| Formula | Space group | Case | Functional | Remark | Result |
|---|---|---|---|---|---|
| Ca3Al2As2S2 | R-3m | neutral S vacancy, S-rich | ML-r2SCANh | - | formation energy 5.5 eV |
| amorphous Hf54Ta28Si18 oxide | - | - | ML-r2SCAN with HSE06's shift | a learned potential made the glass; this method failed a lab check | estimated Tauc gap 5.0 eV |